Estimates, from a fitted model

compound | ML-estimated Debye temperature [K]
FePd2S2 | 268
Al24Ce3Ni15Ti | 472
NbBi0.15TiTaN2.85 | 592
CoFeSb | 333
Ba2O7Sb2 | 439
NiRuSn2 | 287
Ca3IrCdO6 | 373
PdScTaV | 277
Cu2GaP | 319
BaCu1.6Ag0.4SnS4 | 262
Co2TiAl0.9H0.1 | 527
SrZn14Ni6Ag9 | 293
TaCr2In | 354
Na0.54Ca0.46Cu3Ru4O12 | 527
Co7Cu4Pt6Ru2Sb4 | 254
BaCrAs2Ru | 257
BaCuSb | 250
GaSSe (P-3m1) | 230
AsBiOTe | 180
BaFeSn | 183
Li0.3Ta0.6Nb0.4S2 | 288
ScTi | 360
Pr0.94Er0.06 | 153
AgTe2 | 167